Values estimated by a neural network (not calculations):

Crystal & Symmetry & Functional & Result \\
\hline
tetragonal calcium selenogallate & I$\bar{4}$, No. 82 & ML-HSE06, on the structure from r2SCAN & electronic part of the relative permittivity (ε$_{el}$) 5.53 \\
triclinic (CF$_{6}$)(F$_{2}$) & P$\bar{1}$, No. 2 & ML-r2SCAN & high-frequency dielectric constant ε$_{∞}$ (r2SCAN) 1.86 \\
orthorhombic MgVAs$_{2}$O$_{7}$ & Pmmn, No. 59 & ML-HSE06 & electronic part of the relative permittivity (ε$_{el}$) 3.32 \\
hexagonal SrCr$_{3}$Cd$_{3}$O$_{9}$ & P6$_{3}$/m, No. 176 & ML-HSE06 & electronic part of the relative permittivity (ε$_{el}$) 4.75 \\
rhombohedral CaZnTeSeO$_{8}$ & R3c, No. 161 & ML-r2SCAN & electronic part of the relative permittivity (ε$_{el}$) 3.59 \\
monoclinic In$_{2}$Se$_{2}$Te & C2/m, No. 12 & ML-HSE06 & electronic part of the relative permittivity (ε$_{el}$) 7.61 \\
rhombohedral Ca$_{2}$ScNbO$_{6}$ & R3, No. 146 & ML-r2SCAN & high-frequency dielectric constant ε$_{∞}$ (r2SCAN) 4.31 \\
Li3Pr2LuO6 & Cm & ML-r2SCAN & high-frequency dielectric constant ε$_{∞}$ (r2SCAN) 3.92 \\
Na8ZnNi3Ge4O16 & P-1 & ML-r2SCANh & electronic part of the relative permittivity (ε$_{el}$) 2.95 \\
triclinic Sr$_{2}$WO$_{5}$ & P1, No. 1 & ML-r2SCAN & electronic part of the relative permittivity (ε$_{el}$) 3.45 \\
Sc2TeS2 & R-3m & ML-r2SCAN and r2SCAN+rVV10 & electronic part of the relative permittivity (ε$_{el}$) 8.4 \\
triclinic B$_{2}$Ge$_{4}$O$_{11}$ & P$\bar{1}$, No. 2 & ML-r2SCAN & high-frequency dielectric constant ε$_{∞}$ (r2SCAN) 2.76 \\
orthorhombic CoTi$_{11}$O$_{24}$ & Immm, No. 71 & ML-r2SCAN+U & electronic part of the relative permittivity (ε$_{el}$) 7.44 \\
Cs2K2Cd3O5 & P-1 & ML-HSE06, on the structure from r2SCAN+U & electronic part of the relative permittivity (ε$_{el}$) 3.46 \\
monoclinic aluminum arsenate & P2$_{1}$/c, No. 14 & ML-r2SCAN+U and HSE06 & electronic part of the relative permittivity (ε$_{el}$) 3.33 \\
rhombohedral NaHoSe$_{2}$ & R$\bar{3}$m, No. 166 & ML-r2SCAN and r2SCAN+rVV10 & electronic part of the relative permittivity (ε$_{el}$) 5.47 \\
tetragonal NaDyO$_{2}$ & I4$_{1}$/amd, No. 141 & ML-HSE06 & electronic part of the relative permittivity (ε$_{el}$) 3.34 \\
rhombohedral LiNdS$_{2}$ & R$\bar{3}$m, No. 166 & ML-r2SCAN & electronic part of the relative permittivity (ε$_{el}$) 5.59 \\
triclinic Au$_{6}$As$_{4}$S$_{9}$ & P1, No. 1 & ML-r2SCAN & high-frequency dielectric constant ε$_{∞}$ (r2SCAN) 8.4 \\
La4Mg12As3P9 & I-4m2 & ML-HSE06 & electronic part of the relative permittivity (ε$_{el}$) 8.8 \\
monoclinic Cu$_{2}$HfO$_{3}$ & P2$_{1}$/c, No. 14 & ML-r2SCAN & high-frequency dielectric constant ε$_{∞}$ (r2SCAN) 5.99 \\
SrCaHg6Ti8O24 & R-3 & ML-r2SCAN & high-frequency dielectric constant ε$_{∞}$ (r2SCAN) 6.79 \\
LiBaBS3 & P21/c & ML-r2SCAN & high-frequency dielectric constant ε$_{∞}$ (r2SCAN) 4.33 \\
orthorhombic BaLi$_{2}$Se$_{2}$ & Pnma, No. 62 & ML-r2SCAN & electronic part of the relative permittivity (ε$_{el}$) 4.80 \\